Estimated by a model fitted to DFT

Compound  Functional  Remark  W<sub>sep</sub> [J/m²]
Zr<sub>2</sub>Ni(101) (I4/mcm) on Zr<sub>2</sub>N<sub>2</sub>S(0001) (P6<sub>3</sub>/mmc)  ML-estimated r²SCAN+rVV10  this method failed a lab check: work of separation  2.92
Ni(001) on TiO2(110) (brookite structure)  ML-estimated r²SCAN+rVV10  this method failed a lab check: a work of adhesion's change between two substrates  1.58
Pm-3n Nb3Te(111) on Pnma MgB4(100)  ML-estimated r²SCAN+rVV10  this method failed a lab check: work of separation  2.89
LaSeF(10-14) (P6<sub>3</sub>/mmc) on Ba<sub>3</sub>In<sub>2</sub>O<sub>6</sub>(001) (I4/mmm)  ML-estimated r²SCAN+rVV10  -  0.98
KTaO<sub>3</sub>(100) (Pm-3m) on MgIn<sub>2</sub>S<sub>4</sub>(100) (Fd-3m)  ML-estimated r²SCAN+rVV10  -  0.9
C2/m NbSb2(20-1) on Pca21 HfO2(100)  ML-estimated r²SCAN+rVV10  this method failed a lab check: work of separation  0.79
P63/mmc Mg(10-10) on I4/mmm Pt2Si(101)  ML-estimated r²SCAN+rVV10  -  2.61
CdO(100) (Fm-3m) on Ba<sub>2</sub>HfS<sub>4</sub>(001) (I4/mmm)  ML-estimated r²SCAN+rVV10  -  0.66
Ce(111) on LiYF<sub>4</sub>(112) (scheelite type)  ML-estimated r²SCAN+rVV10  this method failed a lab check: a work of adhesion's change between two substrates  0.81
Rh(111) on Ta-terminated Ta<sub>2</sub>AlC(0001) (211 MAX type)  ML-estimated r²SCAN+rVV10  this method has passed no lab check, and failed one on pairs that react  6.19
AgMg(110) on Si<sub>3</sub>N<sub>4</sub>(10−10) (β-silicon nitride structure)  ML-estimated r²SCAN+rVV10  this method failed its lab check  1.7
Mg(0001) on CdF<sub>2</sub>(111) (fluorite type)  ML-estimated r²SCAN+rVV10  this method failed a lab check: a work of adhesion's change between two substrates  1.69
WB(001) (I4<sub>1</sub>/amd) on TiGe<sub>2</sub>(111) (Fddd)  ML-estimated r²SCAN+rVV10  -  2.55
YRh<sub>2</sub>(111) (Fd-3m) on Te(10-10) (P3<sub>1</sub>21)  ML-estimated r²SCAN+rVV10  this method failed a lab check: work of separation  2.8
Co(100) (Fm-3m) on TiO<sub>2</sub>(100) (P4<sub>2</sub>/mnm)  ML-estimated r²SCAN+rVV10  this method failed a lab check: work of separation  1.3
P-421c Pd4S(100) on Pnma NiGe(001)  ML-estimated r²SCAN+rVV10  -  3.65
NiB(010) (Cmcm) on RuGa<sub>2</sub>(111) (Fddd)  ML-estimated r²SCAN+rVV10  this method failed a lab check: work of separation  2.49
TbHg(100) (Pm-3m) on ZrO<sub>2</sub>(101) (P4<sub>2</sub>/nmc)  ML-estimated r²SCAN+rVV10  this method failed a lab check: work of separation  1.85
CaSe(100) (Fm-3m) on NaCl(110) (Fm-3m)  ML-estimated r²SCAN+rVV10  -  0.35
CuTe(001) (Pmmn) on K(110) (Im-3m)  ML-estimated r²SCAN+rVV10  -  0.86
Fm-3m Co2MnSn(111) on R-3m Ca2PI(0001)  ML-estimated r²SCAN+rVV10  this method failed a lab check: work of separation  0.81
Pt<sub>2</sub>Ge(10-10) (P-62m) on GeSb<sub>2</sub>Te<sub>4</sub>(0001) (R-3m)  ML-estimated r²SCAN+rVV10  this method failed a lab check: work of separation  1.07
FePt(001) (P4/mmm) on Bi<sub>2</sub>Ru<sub>2</sub>O<sub>7</sub>(100) (Fd-3m)  ML-estimated r²SCAN+rVV10  -  2.18
P-43m Cu3TaTe4(110) on Fm-3m Rb2O(110)  ML-estimated r²SCAN+rVV10  -  0.76